Machine-learning estimates, not calculations

compound & symmetry & case & method & binding energy at E_F = mid-gap [eV] \\
\hline
diamond-cubic Ge & Fd-3m & Mn_i defect next to an extra N atom between lattice sites & ML-predicted HSE06 & 1.68 \\